Approximate values from a learned model for possibly hypothetical materials (not first-principles results).

ML-r2SCAN run on Ca3Mg3Ir2Cu (P-62m) finished: imaginary part of the interband dielectric function at 5 eV = 3.26
ML-r2SCAN run on Cr2NiPtN (P4/mmm) finished: imaginary part of the interband dielectric function at 5 eV = 8.18
ML-r2SCAN run on Th4Ni2AuZn (R-3m) finished: imaginary part of the interband dielectric function at 5 eV = 8.12
ML-r2SCAN run on La2MgCuSn4Pt4 (P-4m2) finished: imaginary part of the interband dielectric function at 5 eV = 7.72
ML-r2SCAN run on HfCa3Al2 (P-3m1) finished: imaginary part of the interband dielectric function at 5 eV = 4.40
ML-r2SCAN run on Rh3Pt5 (P4/mmm) finished: imaginary part of the interband dielectric function at 5 eV = 4.40
ML-r2SCAN run on Ti2Rh4Al3 (Cmce) finished: imaginary part of the interband dielectric function at 5 eV = 8.8
ML-r2SCAN run on Ba2MgGa3 (Cm) finished: imaginary part of the interband dielectric function at 5 eV = 4.21
ML-r2SCAN run on HfMoRu6 (P-6m2) finished: imaginary part of the interband dielectric function at 5 eV = 12.1
ML-r2SCAN run on TiRuIrPt (Pmmm) finished: imaginary part of the interband dielectric function at 5 eV = 8.04
ML-r2SCAN+rVV10 run on Ba3SrAu4 (P3m1) finished: imaginary part of the interband dielectric function at 5 eV = 5.13
ML-r2SCAN run on Bi5Zn2Sn (I4/mmm) finished: imaginary part of the interband dielectric function at 5 eV = 3.02
ML-r2SCAN run on CaPd2Al (P63/mmc) finished: imaginary part of the interband dielectric function at 5 eV = 4.06
ML-r2SCAN run on La3Rh8Zn (R3m) finished: imaginary part of the interband dielectric function at 5 eV = 9.8
ML-r2SCAN run on Mo3PSe (Pm-3m) finished: imaginary part of the interband dielectric function at 5 eV = 10.5
ML-r2SCAN run on NiRu3Li6Nb2 (P2/m) finished: imaginary part of the interband dielectric function at 5 eV = 6.07